Predictions of a model fitted to DFT for possibly hypothetical materials:

We ran ML-DFT-r2SCAN on LuCo/a-ZrO₂ (remark: a learned potential made the glass; this method failed a lab check) and found that its gate electrode EWF is 3.60 eV.
When Zn on amorphous Al2O3 is calculated with ML-DFT-r2SCAN (remark: a learned potential made the glass; this method failed a lab check), the gate electrode EWF is 3.88 eV.
When HfPb on amorphous HfO2 is calculated with ML-DFT-r2SCAN (remark: a learned potential made the glass; this method failed a lab check), the gate electrode EWF is 3.62 eV.
We ran ML-DFT-r2SCAN on crystalline MoAlN₂/a-HfO₂ (remark: a learned potential made the glass; this method failed a lab check) and found that its gate electrode EWF is 3.68 eV.
When NiSi₃/a-ZrO₂ is calculated with ML-DFT-r2SCAN (remark: a learned potential made the glass; this method failed a lab check), the gate electrode EWF is 3.88 eV.
When Be3Pt on amorphous HfO2 is calculated with ML-DFT-r2SCAN (remark: a learned potential made the glass; this method failed a lab check), the gate electrode EWF is 3.65 eV.
When crystalline ReRu on amorphous HfSiO4 with 2 O/nm² between them is calculated with ML-DFT-r2SCAN (remark: a learned potential made the glass; this method failed a lab check), the gate electrode EWF is 4.87 eV.
When Ru₃Sb/a-HfO₂ is calculated with ML-DFT-r2SCAN (remark: a learned potential made the glass; this method failed a lab check), the gate electrode EWF is 4.50 eV.
When crystalline IrC/a-Al₂O₃, with 2 O/nm² at the interface is calculated with ML-DFT-r2SCAN (remark: a learned potential made the glass; this method failed a lab check), the gate electrode EWF is 5.12 eV.
We ran ML-DFT-r2SCAN on Ni₃Fe/a-SiO₂ (remark: a learned potential made the glass; this method failed a lab check) and found that its gate electrode EWF is 4.30 eV.
We ran ML-DFT-r2SCAN on crystalline NbAlC2 on amorphous HfSiO4 with 4.5 O/nm² between them (remark: a learned potential made the glass; this method failed a lab check) and found that its gate electrode EWF is 4.05 eV.
We ran ML-DFT-r2SCAN on largely disordered PbTi on amorphous ZrO2 (remark: a learned potential made the glass; this method failed a lab check) and found that its gate electrode EWF is 3.74 eV.